Machine-learning estimates, not calculations

Q: What does surrogate r2SCAN+rVV10 give for TbZn(100)/Cr5B3(001)?
A: The work of separation (WoS) is 4.31 J/m2.

Task: estimate the surrogate r2SCAN+rVV10 result for Pm-3m HoMg(100) on Pm-3m CsBr(100) (remark: this method failed a lab check: work of separation).
Answer: work of separation (WoS) 0.43 J/m2

Q: What does surrogate r2SCAN+rVV10 give for TaC(100)/CdAs2O6(10-10) (remark: this method failed a lab check: work of separation)?
A: The work of separation (WoS) is 2.71 J/m2.

Q: What does surrogate r2SCAN+rVV10 give for Cu(111)/SrO(100) (remark: this method failed a lab check: work of separation)?
A: The work of separation (WoS) is 0.8 J/m2.

Task: estimate the surrogate r2SCAN+rVV10 result for the Tl(0001)–Na2O(110) interface (remark: this method failed a lab check: a work of adhesion's change between two substrates).
Answer: interfacial cleavage energy 0.81 J/m2

Q: What does surrogate r2SCAN+rVV10 give for tetragonal YSi2(001)/ZrGe2(010)?
A: The work of separation (WoS) is 2.89 J/m2.

Q: What does surrogate r2SCAN+rVV10 give for HfGe2(010)/Ta5Ge3(110)?
A: The work of separation (WoS) is 3.52 J/m2.

Q: What does surrogate r2SCAN+rVV10 give for hexagonal NbN(10-10)/KF(100) (remark: this method failed a lab check: work of separation)?
A: The work of separation (WoS) is 0.43 J/m2.

Q: What does surrogate r2SCAN+rVV10 give for ZrTe(10-10)/BeO2H2(011) (remark: this method failed a lab check: work of separation)?
A: The work of separation (WoS) is 0.26 J/m2.

Q: What does surrogate r2SCAN+rVV10 give for TaB(111)/WSi2(101)?
A: The work of separation (WoS) is 3.78 J/m2.

Task: estimate the surrogate r2SCAN+rVV10 result for SrTiO3(110)/SrN2O6(110).
Answer: work of separation (WoS) 0.68 J/m2

Q: What does surrogate r2SCAN+rVV10 give for Pt2Si(101)/GaAs(111)B (remark: this method failed a lab check: work of separation)?
A: The work of separation (WoS) is 2.13 J/m2.

Task: estimate the surrogate r2SCAN+rVV10 result for Tl(0001) on BeAl2O4(101) (olivine structure) (remark: this method failed a lab check: a work of adhesion's change between two substrates).
Answer: interfacial cleavage energy 0.64 J/m2

Q: What does surrogate r2SCAN+rVV10 give for ilmenite-type CaSnO3(01-12)/CaGa4O7(100)?
A: The work of separation (WoS) is 1.63 J/m2.

Task: estimate the surrogate r2SCAN+rVV10 result for Pm-3m LaB6(111) on Immm Li2PdO2(011) (remark: this method failed a lab check: work of separation).
Answer: work of separation (WoS) 1.03 J/m2

Q: What does surrogate r2SCAN+rVV10 give for the Pb(001)–B-terminated Mo2B(001) interface (remark: this method has passed no lab check, and failed one on pairs that react)?
A: The interfacial cleavage energy is 1.6 J/m2.

Q: What does surrogate r2SCAN+rVV10 give for In(101) on CaWO4(112) (scheelite structure) (remark: this method failed a lab check: a work of adhesion's change between two substrates)?
A: The interfacial cleavage energy is 0.43 J/m2.

Q: What does surrogate r2SCAN+rVV10 give for KN3(112)/Pb2OClF(010)?
A: The work of separation (WoS) is 0.29 J/m2.

Task: estimate the surrogate r2SCAN+rVV10 result for Ti2Se(100)/Pt(100).
Answer: work of separation (WoS) 4.91 J/m2

Q: What does surrogate r2SCAN+rVV10 give for Mo2N(001)/Sr(10-10)?
A: The work of separation (WoS) is 1.73 J/m2.

Q: What does surrogate r2SCAN+rVV10 give for Pt5Se4(001)/BaS(100) (remark: this method failed a lab check: work of separation)?
A: The work of separation (WoS) is 0.82 J/m2.

Task: estimate the surrogate r2SCAN+rVV10 result for the Zn(0001)–MgF2(100) interface (remark: this method failed a lab check: a work of adhesion's change between two substrates).
Answer: interfacial cleavage energy 0.24 J/m2

Q: What does surrogate r2SCAN+rVV10 give for LiZn(110)/MgB7(011) (remark: this method failed a lab check: work of separation)?
A: The work of separation (WoS) is 2.64 J/m2.

Task: estimate the surrogate r2SCAN+rVV10 result for NiB(010)/Sc2C(10-10).
Answer: work of separation (WoS) 2.32 J/m2